compound & symmetry & functional & formation energy [eV per atom] \\
\hline
Sc$_8$Au$_2$Fe & Immm & ML-r2SCAN & -0.3 \\
K$_4$TaAs$_3$O$_8$F$_8$ & P2/c & ML-r2SCANh & -2.4 \\
SiZn2Pt & P4/mmm & ML-r2SCAN & -0.2 \\
Sn5H6NO7V3 & P21 & ML-r2SCAN+rVV10 & -1.3 \\
LaAu$_3$C$_3$ & Cm & ML-r2SCAN & -0.2 \\
Sc4CS2 & Cmmm & ML-r2SCAN & -1.5 \\
CdK$_2$OsBr$_8$ & P4mm & ML-r2SCAN+rVV10 & -1.0 \\
SrRh10P4 & C2/m & ML-r2SCAN & -0.7 \\
Ti3CBi & Pm-3m & ML-r2SCAN & -0.5 \\
SrMg$_2$Mn & Immm & ML-r2SCAN & 0.1 \\
Rb$_2$ThGeTe$_4$ & P2$_1$/m & ML-r2SCAN+rVV10 & -1.1 \\
EuRu$_2$O$_4$ & Pnma & ML-r2SCAN & -1.7 \\
RbNaLiSbCl$_6$ & P2$_1$/c & ML-r2SCAN+rVV10 & -1.7 \\
MgZrRhTl & F$\bar{4}$3m & ML-r2SCAN+rVV10 & -0.4 \\
Ta$_{16}$Zn$_7$NiN$_{32}$ & Cm & ML-r2SCAN & -0.9 \\
Nb5Mo2C5 & Cc & ML-r2SCAN & -0.5 \\